crystal & method & remark & electron Schottky barrier [eV] \\
\hline
fcc Pt(111) contact on tetragonal PtS(112) & ML-r2SCAN+rVV10 with HSE06 band edges & this method failed a lab check & 0.82 \\
trigonal Sc$_2$C(01$\bar{1}$1) contact on matlockite-type PbBrF(001) & ML-r2SCAN+rVV10 with HSE06 band edges & this method failed a lab check & 0.17 \\